Estimated by a model fitted to DFT

{"formula": "GaN (gallium nitride)", "case": "Al–Br complex (AlGa–BrN)", "xc": "ML-predicted DFT-HSE06", "Eb for Al_{Ga}^{0} + Br_{N}^{0} → (Al_{Ga}–Br_{N})^{0} (energy cost of separating the pair) [eV]": 0.13}